At the ML-r2SCAN level, CaGe2 on top of Ga2AsSb(001) shows an interfacial energy σ of -0.2 J m⁻².